Estimated by a model fitted to DFT

estimated r2SCAN+rVV10 predicts that the hexagonal Co(101̄1)/PbS(100) interface (remark: this method failed a lab check: work of separation) has a work of separation (WoS) of 1.84 J m⁻². estimated r2SCAN+rVV10 gives the YbHg(111)/SnSb₂Te₄(0001) interface (remark: this method failed a lab check: work of separation) a work of separation (WoS) of 1.78 J m⁻².